Estimates for ideal, clean interfaces

With surrogate r²SCAN+rVV10, we obtain for the AlGaN₂(100) (Pmc2₁) [wurtzite (11-20)]/Cu₃VS₄(110) (P4̄3m) interface a work per unit area to separate the interface into two free surfaces of 1.1 J/m^2.
Calculations on the WSi₂(110) (I4/mmm)/Ag₂BaSnS₄(010) (I222) interface with surrogate r²SCAN+rVV10 (remark: this method failed a lab check: work of separation) yield a work per unit area to separate the interface into two free surfaces of 1.3 J/m^2.
With surrogate r²SCAN+rVV10, we obtain for the In(101) (I4/mmm)/PaAs(100) (Fm3̄m) interface a work per unit area to separate the interface into two free surfaces of 1.2 J/m^2.
Calculations on the Cr(100) (Im3̄m)/Si(111) (Fd3̄m) interface with surrogate r²SCAN+rVV10 (remark: this method failed a lab check: work of separation) yield a work per unit area to separate the interface into two free surfaces of 3.1 J/m^2.
With surrogate r²SCAN+rVV10, we obtain for the Bi₂Te₂Se(0001) (R3̄m)/Er₂O₂Se(011̄1) (P3̄m1) interface a work per unit area to separate the interface into two free surfaces of 0.3 J/m^2.
Calculations on Pm-3n V3Sb(110) on I4/m Nb5Se4(110) with surrogate r²SCAN+rVV10 yield a work per unit area to separate the interface into two free surfaces of 3 J/m^2.
Calculations on the Cr(110)–V₂O₅(001) (shcherbinaite type) interface with surrogate r²SCAN+rVV10 (remark: this method failed a lab check: a work of adhesion's change between two substrates) yield a reversible work per unit area to separate the interface into two free surfaces of 2.2 J/m^2.
With surrogate r²SCAN+rVV10, we obtain for the NiGe(001) (Pnma)/Os(0001) (P6₃/mmc) interface a work per unit area to separate the interface into two free surfaces of 3.5 J/m^2.
Calculations on the NiMnSb(111) (F4̄3m)/BaWO₄(112) (I4₁/a) interface with surrogate r²SCAN+rVV10 (remark: this method failed a lab check: work of separation) yield a work per unit area to separate the interface into two free surfaces of 1.3 J/m^2.
Calculations on the NiGe(101) (Pnma)/Cr₃C(011) (Pnma) interface with surrogate r²SCAN+rVV10 yield a work per unit area to separate the interface into two free surfaces of 3.9 J/m^2.
Calculations on the LiRhO₂(101̄4) (R3̄m)/LiF(100) (Fm3̄m) interface with surrogate r²SCAN+rVV10 yield a work per unit area to separate the interface into two free surfaces of 0.5 J/m^2.
Calculations on P6/mmm NbB2(11-20) on I41/amd Sn(100) with surrogate r²SCAN+rVV10 yield a work per unit area to separate the interface into two free surfaces of 2 J/m^2.
With surrogate r²SCAN+rVV10, we obtain for the NdSe(100) (Fm3̄m)/Au(100) (Fm3̄m) interface a work per unit area to separate the interface into two free surfaces of 2.1 J/m^2.
With surrogate r²SCAN+rVV10, we obtain for the Ti₅Si₃(101̄0) (P6₃/mcm)/SrF₂(110) (Fm3̄m) interface (remark: this method failed a lab check: work of separation) a work per unit area to separate the interface into two free surfaces of 1.4 J/m^2.
With surrogate r²SCAN+rVV10, we obtain for the MoO₂(010) (P2₁/c)/TiGe₂(010) (Fddd) interface a work per unit area to separate the interface into two free surfaces of 2 J/m^2.
With surrogate r²SCAN+rVV10, we obtain for the KNbO₃(010) (Amm2)/SrTa₂O₆(100) (Pnma) interface a work per unit area to separate the interface into two free surfaces of 2.3 J/m^2.
With surrogate r²SCAN+rVV10, we obtain for the SiSe₂(100) (Ibam)/Ga₂AsP(100) (P4̄m2) [zincblende (110)] interface a work per unit area to separate the interface into two free surfaces of 0.2 J/m^2.
Calculations on the PdAs₂(110) (Pa3̄)/Cd(0001) (P6₃/mmc) interface with surrogate r²SCAN+rVV10 yield a work per unit area to separate the interface into two free surfaces of 1.1 J/m^2.
With surrogate r²SCAN+rVV10, we obtain for the CuZn(110)–SrF₂(111) (fluorite type) interface (remark: this method failed a lab check: a work of adhesion's change between two substrates) a reversible work per unit area to separate the interface into two free surfaces of 0.4 J/m^2.
With surrogate r²SCAN+rVV10, we obtain for the InSb(110) (F4̄3m)/ScVO₄(101) (I4₁/amd) interface a work per unit area to separate the interface into two free surfaces of 0.4 J/m^2.
With surrogate r²SCAN+rVV10, we obtain for Pnma Pd3B(110) on Pm-3m RuAl(100) a work per unit area to separate the interface into two free surfaces of 4.5 J/m^2.
Calculations on the BP(111)B (F4̄3m)/V₂O₅(001) (P2₁/m) interface with surrogate r²SCAN+rVV10 yield a work per unit area to separate the interface into two free surfaces of 1.4 J/m^2.
With surrogate r²SCAN+rVV10, we obtain for the LaInO₃(100) (Pnma)/LaYO₃(100) (Pnma) interface a work per unit area to separate the interface into two free surfaces of 2.6 J/m^2.
Calculations on Pnnm PtGe2(010) on Pm-3m LaMg(110) with surrogate r²SCAN+rVV10 yield a work per unit area to separate the interface into two free surfaces of 2.7 J/m^2.
With surrogate r²SCAN+rVV10, we obtain for the LaMg(100) (Pm3̄m)/GaAs(110) (F4̄3m) interface (remark: this method failed a lab check: work of separation) a work per unit area to separate the interface into two free surfaces of 2 J/m^2.
With surrogate r²SCAN+rVV10, we obtain for the Cu₃Sn(100) (Pmmn)/Pd₃Sn(111) (Pm3̄m) interface a work per unit area to separate the interface into two free surfaces of 2.9 J/m^2.
Calculations on the Cu₃TaS₄(110) (P4̄3m)/Co₃O₄(110) (Fd3̄m) interface with surrogate r²SCAN+rVV10 yield a work per unit area to separate the interface into two free surfaces of 1.5 J/m^2.
With surrogate r²SCAN+rVV10, we obtain for the NdPt₂(100) (Fd3̄m)/SnSe₂(0001) (P3̄m1) interface (remark: this method failed a lab check: work of separation) a work per unit area to separate the interface into two free surfaces of 2 J/m^2.
With surrogate r²SCAN+rVV10, we obtain for the TiGa₃(101) (I4/mmm)/Rh(110) (Fm3̄m) interface a work per unit area to separate the interface into two free surfaces of 5 J/m^2.
Calculations on P4/mcc NbTe4(100) on Pm-3m Ti3AlC(100) with surrogate r²SCAN+rVV10 yield a work per unit area to separate the interface into two free surfaces of 2 J/m^2.
Calculations on the Zr₃O(112̄3) (R3̄c)/SnSe(100) (Pnma) interface with surrogate r²SCAN+rVV10 (remark: this method failed a lab check: work of separation) yield a work per unit area to separate the interface into two free surfaces of 2.2 J/m^2.
With surrogate r²SCAN+rVV10, we obtain for Fm-3m ThN(111) on F-43m ScAuSn(110) (remark: this method failed a lab check: work of separation) a work per unit area to separate the interface into two free surfaces of 2.7 J/m^2.